## scheelite-type NH4TcO4, interstitial Tc (Tc_i)
ML-DD-RSH-CAM results
remark: further charges may be stable
E(0/+1) - E_VBM: 4.84 eV

## amorphous Zr43Si27Al24Ta6 oxynitride with 36% N
ML-r2SCAN+rVV10 results
remark: a learned potential made the glass
Young's modulus E: 145 GPa

## Zr3Ir on diamond(111)
ML-r2SCAN with HSE06 band edges results
remark: this method failed a lab check
n-type Schottky barrier height: 4.04 eV

## InxAl1−xAs (x = 0.6875)/Hg0.125Zn0.6875Cd0.1875Se heterojunction (substrate: InAs(001))
ML-HSE06 + SOC results
remark: this method failed a lab check
conduction band offset of the second layer with respect to the first layer: 0.02 eV

## (100) Ru4MoPd4 surface (space group I4/m)
ML-r2SCAN meta-GGA results
WF: 4.52 eV

## Ca4TiN4 (space group P-1), N-site B (B_N)
ML-r2SCAN with HSE06 band edges results
remark: further charges may be stable
E(-1/0) - E_VBM: 1.71 eV

## TiBeZnGeN4 (space group I-42d), (102) surface
ML-RPBE results
E_ads(H) from RPBE: -0.95 eV

## LaOCl(001) (matlockite structure)/Ag(001) interface
ML-r2SCAN+rVV10 with HSE06 band edges results
n-type Schottky barrier height: 1.44 eV

## SnP2N4 (space group Pna2_1)
ML-r2SCAN+rVV10 results
electron effective mass m*: 1.05 mₑ

## (10-10) Hf5ZrN6 surface (space group P6_3/mmc)
ML-r2SCAN meta-GGA results
WF: 3.08 eV

## Ni5Sn10Te4Se6F10 (space group P1)
ML-r2SCAN meta-GGA results
predicted electronic band gap: 0.36 eV

## rhombohedral Ti5Al2C3(0001)/hexagonal CdS(11-20)
ML-r2SCAN+rVV10 with HSE06 band edges results
remark: this method failed a lab check
n-type Schottky barrier height: -0.09 eV